Estimated by a model fitted to DFT

[ML-HSE06] monoclinic ZrO2 (space group P21/c), B on Zr's site next to interstitial Cl: complex binding energy, B_Zr(-1) + Cl_i(0) → B_Zr–Cl_i(-1) = 1.36 eV
[ML-estimated HSE06] wurtzite AlN (space group P63mc), Ge-on-Al substitution immediately neighbouring Nb occupying one Al site: fixed-charge binding energy (q = +3) = -1.05 eV
[ML-estimated HSE06] beta-Ga2O3 (space group C2/m), Al on Ga's site next to interstitial F: binding energy (positive if they attract) (Fermi level at mid-gap) = 0.14 eV
[estimated HSE06] alpha-quartz SiO2 (space group P3221), complex of magnesium at a silicon site and interstitial iron: energy lowering upon pairing, Mg_Si(-2) + Fe_i(+1) → Mg_Si–Fe_i(-1) = 3.06 eV
[surrogate HSE06] zinc-blende GaAs, complex of O on the As sublattice and a single Se atom replacing As at nearest-neighbour separation: pair binding energy at total charge 0 = 0.71 eV
[estimated HSE06] wurtzite GaN, In on Ga's site next to a vacancy of Ga: binding energy for In_Ga(0) + v_Ga(-1) → In_Ga–v_Ga(-1) = 0.14 eV
[ML-estimated HSE06] bixbyite In2O3 (space group Ia-3), single Mn interstitial and an interstitial Cu atom on neighbouring sites: binding energy for E_F pinned at the conduction band's bottom = 0.49 eV
[surrogate HSE06] bixbyite Sc2O3, 1NN complex of Al at a site normally held by Sc with Fe substituting for Sc: energy lowering upon pairing, Al_Sc(+1) + Fe_Sc(+2) → Al_Sc–Fe_Sc(+3) = -0.12 eV